1. hydrogen in aluminum at 450 K: ML-r2SCAN meta-GGA GB segregation free energy -0.21 eV
2. Tl in Cu at 850 K: ML-r2SCAN meta-GGA GB segregation free energy -0.72 eV
3. sodium in aluminum at 750 K: ML-r2SCAN meta-GGA GB segregation free energy -0.77 eV
4. Zr in an hcp Co matrix (T = 800 K): ML-r2SCAN meta-GGA GB segregation free energy -0.88 eV
5. antimony in nickel at 800 K: ML-r2SCAN meta-GGA GB segregation free energy -0.72 eV
6. hydrogen in rhodium at 450 K: ML-r2SCAN meta-GGA GB segregation free energy -0.40 eV
7. selenium in molybdenum at 550 K: ML-r2SCAN meta-GGA GB segregation free energy -1.49 eV
8. hydrogen in copper at 700 K: ML-r2SCAN meta-GGA GB segregation free energy -0.20 eV
9. palladium in titanium at 550 K: ML-r2SCAN meta-GGA GB segregation free energy -0.33 eV
10. hydrogen in platinum at 800 K: ML-r2SCAN meta-GGA GB segregation free energy -0.12 eV
11. scandium in copper at 600 K: ML-r2SCAN meta-GGA GB segregation free energy -0.82 eV
12. Br in Ti at 500 K: ML-r2SCAN meta-GGA GB segregation free energy -0.55 eV
13. iridium in nickel at 750 K: ML-r2SCAN meta-GGA GB segregation free energy -0.21 eV
14. yttrium in copper at 650 K: ML-r2SCAN meta-GGA GB segregation free energy -1.43 eV
15. scandium in copper at 800 K: ML-r2SCAN meta-GGA GB segregation free energy -0.79 eV
16. nitrogen in molybdenum at 400 K: ML-r2SCAN meta-GGA GB segregation free energy -2.23 eV
17. H in Au at 650 K: ML-r2SCAN meta-GGA GB segregation free energy -0.13 eV
18. Tc in Al at 700 K: ML-r2SCAN meta-GGA GB segregation free energy -0.27 eV
19. bromine in silver at 600 K: ML-r2SCAN meta-GGA GB segregation free energy -0.53 eV
20. H in Cu at 800 K: ML-r2SCAN meta-GGA GB segregation free energy -0.20 eV
21. Sc in Cu at 700 K: ML-r2SCAN meta-GGA GB segregation free energy -0.80 eV
22. Tc in Cu at 550 K: ML-r2SCAN meta-GGA GB segregation free energy -0.30 eV
23. potassium in ruthenium at 700 K: ML-r2SCAN meta-GGA GB segregation free energy -1.71 eV
24. Ti in an hcp Co matrix (T = 450 K): ML-r2SCAN meta-GGA GB segregation free energy -0.33 eV
25. sodium in molybdenum at 800 K: ML-r2SCAN meta-GGA GB segregation free energy -1.12 eV
26. Co in Mo at 500 K: ML-r2SCAN meta-GGA GB segregation free energy -1.07 eV
27. germanium in palladium at 850 K: ML-r2SCAN meta-GGA GB segregation free energy -0.58 eV
28. barium in molybdenum at 550 K: ML-r2SCAN meta-GGA GB segregation free energy -2.55 eV
29. vanadium in platinum at 700 K: ML-r2SCAN meta-GGA GB segregation free energy 0.01 eV
30. yttrium in nickel at 450 K: ML-r2SCAN meta-GGA GB segregation free energy -1.70 eV
31. lithium in aluminum at 550 K: ML-r2SCAN meta-GGA GB segregation free energy -0.22 eV